the NaB(OH)$_4$ bilayer was studied in ML-r2SCAN+rVV10 (remark: this method failed a lab check), where its W$_{sep}$ equals 0.56 J m-2.
The (01$\bar{1}$5) surface plane of AgScO$_2$ (R$\bar{3}$m) was studied in ML-r2SCAN, where its γ$_{surf}$ equals 1.2 J m-2.
Within an ML model of a learned potential, Ge$_{23}$Te$_{52}$Se$_{25}$ glass (at.%) is found to have a mass per unit volume of 4.9 g cm⁻³.
PbZr0.25Ti0.75O3/LaScO3 on KTaO3(001) was studied in an ML model of a dielectric-dependent hybrid with spin–orbit coupling (remark: this method failed a lab check), where its barrier height for electrons going from the first layer to the second layer equals 2.8 eV.
Within ML-r2SCAN+rVV10, HfSe$_2$ (0001) on Si (100) (remark: this method failed a lab check) is found to have an ideal work of separation of 0.6 J m-2.
The (001) surface plane of TiO$_2$ (I4$_1$/amd) was studied in ML-RPBE, where its RPBE adsorption energy of CO equals -0.1 eV.
Within ML-r2SCAN+rVV10, Hf$_{0.94}$Ti$_{0.06}$ON$_{0.667}$ glass (remark: a learned potential made the glass) is found to have a tensile modulus of 165 GPa.
Within ML-r2SCAN+rVV10, SnO$_2$ (110) on BaMg$_2$P$_2$ (10$\bar{1}$1) (remark: this method failed a lab check) is found to have an ideal work of separation of 1.1 J m-2.
Within ML-r2SCAN, Zr4CoIrPd18 (P2/m) is found to have a G-modulus of 75 GPa.
Within ML-r2SCAN+rVV10, the CuPd (110)–Ti-terminated Ti$_5$Si$_3$ (0001) interface (remark: this method failed a lab check) is found to have an ideal work of separation of 4.0 J m-2.
Within ML-r2SCAN+U, the (201) surface of Sr5MnO6 (C2/m) (from the bulk band edges) is found to have a valence band maximum below the vacuum level of 3.2 eV.
Within ML-r2SCAN, Mn-doped Pd at 750 K is found to have a grain boundary segregation free energy of 0.0 eV.